Mg5PoS4 in I4/mmm
functional: ML-r2SCAN
hole polaron mass: 1.32 m_e

Ba(OH)2·3H2O in Pnma
functional: ML-r2SCAN+rVV10 and r2SCAN
hole polaron mass: 18.0 m_e

strontium peroxide (SrO2) in C2/c
functional: ML-r2SCAN
hole polaron mass: 10.6 m_e

SnBeCaO4 in Imma
functional: ML-r2SCAN
hole polaron mass: 6.6 m_e

Ba4Ge15Ru5O44 in Cc
functional: ML-r2SCAN
hole polaron mass: 10.2 m_e

SnMg3CaAs2P2 in P-1
functional: ML-r2SCAN+rVV10 and r2SCAN
hole polaron mass: 0.53 m_e

CrMo2Si6 in C222
functional: ML-r2SCAN
hole polaron mass: 0.61 m_e

MgGa2SiO6 in R3
functional: ML-r2SCAN
hole polaron mass: 11.7 m_e

La4Mg4Cd2Bi2O15 in Cc
functional: ML-r2SCAN
hole polaron mass: 6.4 m_e

BeZn3S4 in R3m
functional: ML-r2SCAN
hole polaron mass: 1.06 m_e

TbBi2O4Br in P4/mmm
functional: ML-r2SCAN
hole polaron mass: 1.66 m_e

Mg2BaP2 in P-3m1
functional: ML-r2SCAN+rVV10 and r2SCAN
hole polaron mass: 0.80 m_e

ordered AlAs0.5P0.5 in I-42d
functional: ML-r2SCAN
hole polaron mass: 0.58 m_e

CaPbO3 in R3m
functional: ML-r2SCAN
hole polaron mass: 5.7 m_e

ZrScKSe4 in Imma
functional: ML-r2SCAN+rVV10 and r2SCAN
hole polaron mass: 0.65 m_e

TiCu4Te4 in P-1
functional: ML-r2SCAN+rVV10 and r2SCAN
hole polaron mass: 0.59 m_e